Compound; Symmetry; Case; Method; Activation energy for migration [eV]
CaBeSi2Sb4; I-4, tetragonal; Sb diffusing interstitially, path: the easiest; ML-HSE06 on a learned potential's paths; 0.35
copper phosphide CuP2; P43212, tetragonal; Cu diffusion via vacancies, ion charge: 2, path: the easiest; ML-r2SCAN on a learned potential's paths; 0.92
zirconium ruthenium boride ZrRuB; P-62m, hexagonal; Zr diffusion via vacancies, path: the easiest; ML-r2SCAN on a learned potential's paths; 3.11
Al3InGa2Sb4P2; I-42d; Al migration by the vacancy mechanism, charge: 3, path: the easiest; ML-HSE06 on a learned potential's paths; 1.66
Li4Ta3NbTe12PtO2; R3; Li migration by the vacancy mechanism, charge: 1, path: the easiest; ML-HSE06 on a learned potential's paths; 0.76
Li2ZnSeS; P3m1, trigonal; Se diffusion via vacancies, ion charge: 2, path: the easiest; ML-HSE06 on a learned potential's paths; 1.38
Y3Al2CdInSe10; Cmc21; Al migration by the interstitial mechanism, charge: 3, path: the easiest; ML-HSE06 on a learned potential's paths; 0.96
ZnHg3Te8Mo2; Cc, monoclinic; Te diffusing interstitially, path: the easiest; ML-r2SCAN+rVV10 on a learned potential's paths; 0.30
Y2ITe; P4/mmm, tetragonal; Y diffusion via vacancies, path: the easiest; ML-r2SCAN+rVV10 on a learned potential's paths; 1.10
cadmium lanthanum oxide CdLa2O4; Cmcm, orthorhombic; O diffusing interstitially, ion charge: -2, path: the easiest; ML-HSE06 on a learned potential's paths; 0.91
Ba3AlO4; Pnma; O migration by the interstitial mechanism, path: the easiest; ML-r2SCAN on a learned potential's paths; 0.78
barium strontium gallium selenide BaSrGa2Se5; P1, triclinic; Ba diffusion via vacancies, ion charge: 1, path: the easiest; ML-r2SCAN on a learned potential's paths; 1.23
MgUB2O7; Pbcm, orthorhombic; U diffusion via vacancies, ion charge: 3, path: the easiest; ML-r2SCAN on a learned potential's paths; 2.71
hafnium telluride Hf3Te4; C2/m, monoclinic; Te diffusion via vacancies, path: the easiest; ML-r2SCAN+rVV10 on a learned potential's paths; 1.66
Sc6RhIn5 intermetallic; Cmmm, orthorhombic; Rh diffusing interstitially, path: the easiest; ML-r2SCAN on a learned potential's paths; 0.76
ruthenium molybdenum boride Ru4Mo3B2; P4/mmm, tetragonal; B diffusion via vacancies, path: the easiest; ML-r2SCAN on a learned potential's paths; 2.41
Ni2V2O7; C2/m; Ni migration by the vacancy mechanism, charge: 2, path: the easiest; ML-r2SCAN+U on a learned potential's paths; 1.11
gallium tantalum oxide GaTaO4; P2/c, monoclinic; Ga diffusion via vacancies, ion charge: 3, path: the easiest; ML-HSE06 on a learned potential's paths; 2.26
AgBiO2; R-3m; Ag migration by the vacancy mechanism, charge: 1, path: the easiest; ML-r2SCAN on a learned potential's paths; 0.64
Ba7B4Se13; C2/c, monoclinic; Se diffusing interstitially, path: the easiest; ML-HSE06 on a learned potential's paths; 0.54
sodium strontium phosphide NaSrP; P-62m, hexagonal; Na diffusing interstitially, ion charge: 3, path: the easiest; ML-r2SCAN on a learned potential's paths; 0.26
InAl3 intermetallic; I4/mmm, tetragonal; Al diffusing interstitially, path: the easiest; ML-r2SCAN on a learned potential's paths; 0.20
Al35Si2P35; P3m1, trigonal; Al diffusing interstitially, ion charge: 3, path: the easiest; ML-r2SCAN on a learned potential's paths; 1.33
zinc aluminum oxide ZnAl2O4; Fd-3m, cubic; Zn diffusing interstitially, ion charge: 2, path: the easiest; ML-HSE06 on a learned potential's paths; 0.34